Q: What does ML-r2SCAN+D4 give for InNb3O8 (Cmcm)?
A: The static dielectric constant κ is 31.3.